Formula; Space group; System; Method; Remark; Result
TlVCl₆; No. 15; -; ML-r2SCAN+rVV10; without LO-TO splitting; ω_max(Γ) 384 1/cm
film of Ga₂Hf₂O₇ on ML MoTe₂; -; -; ML-r2SCAN with hybrid band edges; "a learned potential made the glass; this method failed a lab check"; CBO (insulator relative to the semiconductor) 0.93 eV
P6/mmm TaB₂ (10-11) deposited on Pnma LaErO₃ (001); -; -; ML-r2SCAN+rVV10 with HSE06 band edges; "this method failed a lab check; 4f levels left out"; n-SBH 2.79 eV
CaMgAu; No. 74; -; ML-DFT-r2SCAN; -; plasma frequency ωp 5.07 eV
In5Ga7; P1; (001) surface; ML-DFT-r2SCAN; -; workfunction 4.10 eV
ordered Mg₀.₆Hg₀.₄Te(112); No. 119; -; ML-DFT-r2SCAN; -; surface energy 0.30 J/m^2
P6₃/mmc Ru (10-11) on an I4₁/amd Mo₂N (100) substrate, fit 2; -; -; ML-r2SCAN+rVV10; this method failed a lab check; work of separation 4.69 J/m^2
interface between Ni₂In₃ and BAs (001); -; -; ML-DFT-r2SCAN; -; interface energy E_int 0.88 J/m^2